## AuV(PO4)2 (space group C2/m)
ML-r²SCAN shifted to the HSE06 gap results
index of refraction at 589 nm: 2.1

## KVF6 (space group C2/m)
ML-r²SCAN shifted to the HSE06 gap results
index of refraction at 589 nm: 1.7

## K2UF6 (space group P-31m)
ML-r²SCAN+U shifted to the HSE06 gap results
index of refraction at 589 nm: 1.5

## BiPO4 (space group P21/c)
ML-r²SCAN shifted to the HSE06 gap results
index of refraction at 589 nm: 2.0

## Ba2BiCoO5 (space group P1)
ML-r²SCAN+U shifted to the HSE06 gap results
index of refraction at 589 nm: 2.2

## B22H36CoN6O12 (space group P-1)
ML-r²SCAN+rVV10 shifted to the HSE06 gap results
index of refraction at 589 nm: 1.6

## SrSbF5 (space group Cc)
ML-r²SCAN shifted to the HSE06 gap results
index of refraction at 589 nm: 1.6

## Sr5Al12Pd2Se21S4 (space group Pbcn)
ML-r²SCAN shifted to the HSE06 gap results
index of refraction at 589 nm: 2.5

## CsPuBr6 (space group C2/m)
ML-r²SCAN+rVV10 shifted to the HSE06 gap results
index of refraction at 589 nm: 2.2

## Na3SnSe4 (space group P-31m)
ML-r²SCAN shifted to the HSE06 gap results
index of refraction at 589 nm: 2.6

## Y2NaP2N (space group C2/m)
ML-r²SCAN shifted to the HSE06 gap results
index of refraction at 589 nm: 3.3

## Ni2ZnF6 (space group C2/m)
ML-r²SCAN shifted to the HSE06 gap results
index of refraction at 589 nm: 1.6

## Ca2Tb8Cu5Ti5S30 (space group P-1)
ML-r²SCAN+U shifted to the HSE06 gap results
index of refraction at 589 nm: 2.9

## Sc4Cu2Rh2Pb2O11 (space group P-1)
ML-r²SCAN shifted to the HSE06 gap results
index of refraction at 589 nm: 2.7

## C3H8NYO6S (space group P21/c)
ML-r²SCAN+rVV10 shifted to the HSE06 gap results
index of refraction at 589 nm: 1.7

## PbC4NH5S2 (space group P-1)
ML-r²SCAN shifted to the HSE06 gap results
index of refraction at 589 nm: 2.3